Machine-learning estimates, not calculations

{"compound": "Pm-3n Nb3Te(110) on I4/mcm Nb5Ge3(110)", "method": "ML-predicted r2SCAN+rVV10", "work of separation per unit area [J/m^2]": 4.85}
{"compound": "Be(10-11)/NiMnSb(110) stack", "method": "ML-predicted r2SCAN+rVV10", "work of separation per unit area [J/m^2]": 2.64}
{"compound": "MgSe2(100)/BaHCl(001) stack", "method": "ML-predicted r2SCAN+rVV10", "work of separation per unit area [J/m^2]": 0.54}
{"compound": "P6422 TaSi2(10-11) on Fm-3m Ir2P(111)", "method": "ML-predicted r2SCAN+rVV10", "work of separation per unit area [J/m^2]": 3.75}
{"compound": "CaAl4O7(110)/CaHI(001) stack", "method": "ML-predicted r2SCAN+rVV10", "work of separation per unit area [J/m^2]": 0.28}
{"compound": "Fe(100)/Bi2O2Te(101) stack", "method": "ML-predicted r2SCAN+rVV10", "remark": "this method failed a lab check: work of separation", "work of separation per unit area [J/m^2]": 1.62}
{"compound": "Fm-3m Ag(110) on Pm-3m BaMoO3(110)", "method": "ML-predicted r2SCAN+rVV10", "work of separation per unit area [J/m^2]": 1.02}
{"compound": "Mo3Si(100)/Mo3Ge(100) stack", "method": "ML-predicted r2SCAN+rVV10", "work of separation per unit area [J/m^2]": 5.14}
{"compound": "HoMg(110)/YOF(0001) stack", "method": "ML-predicted r2SCAN+rVV10", "remark": "this method failed a lab check: work of separation", "work of separation per unit area [J/m^2]": 0.71}
{"compound": "RhSi(110)/BP(100) stack", "method": "ML-predicted r2SCAN+rVV10", "remark": "this method failed a lab check: work of separation", "work of separation per unit area [J/m^2]": 2.7}
{"compound": "Sr2B2O5(001)/NaMgF3(010) stack", "method": "ML-predicted r2SCAN+rVV10", "work of separation per unit area [J/m^2]": 0.94}
{"compound": "Pm-3m ErMg(110) on P63/mmc Cr2AlC(0001)", "method": "ML-predicted r2SCAN+rVV10", "work of separation per unit area [J/m^2]": 3.45}
{"compound": "Pm-3m Ca3PN(110) on P43212 Y2Ge2O7(001)", "method": "ML-predicted r2SCAN+rVV10", "work of separation per unit area [J/m^2]": 1.36}
{"compound": "LaPt2(110)/LaZn(100) stack", "method": "ML-predicted r2SCAN+rVV10", "work of separation per unit area [J/m^2]": 2.89}
{"compound": "PtSn(10-11)/MoP2(010) stack", "method": "ML-predicted r2SCAN+rVV10", "work of separation per unit area [J/m^2]": 2.03}
{"compound": "Zn(0001)/matlockite-type LaOCl(001)", "method": "ML-predicted r2SCAN+rVV10", "remark": "this method failed a lab check: a work of adhesion's change between two substrates", "interface separation energy [J/m^2]": 0.34}
{"compound": "P42/mnm TaO2(101) on R-3 CaMgC2O6(10-11)", "method": "ML-predicted r2SCAN+rVV10", "remark": "this method failed a lab check: work of separation", "work of separation per unit area [J/m^2]": 1.09}
{"compound": "Gd2BiO2(101)/GeSb2Te4(0001) stack", "method": "ML-predicted r2SCAN+rVV10", "remark": "this method failed a lab check: work of separation", "work of separation per unit area [J/m^2]": 0.56}
{"compound": "tetragonal MoO2(001)/CaAg(010) stack", "method": "ML-predicted r2SCAN+rVV10", "work of separation per unit area [J/m^2]": 1.97}
{"compound": "YB12(111)/Re(0001) stack", "method": "ML-predicted r2SCAN+rVV10", "work of separation per unit area [J/m^2]": 6.24}
{"compound": "P6/mmm AlB2(10-12) on I4/mmm La2O2Te(103)", "method": "ML-predicted r2SCAN+rVV10", "remark": "this method failed a lab check: work of separation", "work of separation per unit area [J/m^2]": 1.17}
{"compound": "TaMoN(001)/Zr3AlN(021) stack", "method": "ML-predicted r2SCAN+rVV10", "work of separation per unit area [J/m^2]": 2.78}
{"compound": "Nb5Te4(100)/SrMnO3(110) stack", "method": "ML-predicted r2SCAN+rVV10", "remark": "this method failed a lab check: work of separation", "work of separation per unit area [J/m^2]": 1.22}
{"compound": "Au(110)/AgGaSe2(101) stack", "method": "ML-predicted r2SCAN+rVV10", "remark": "this method failed a lab check: work of separation", "work of separation per unit area [J/m^2]": 1.17}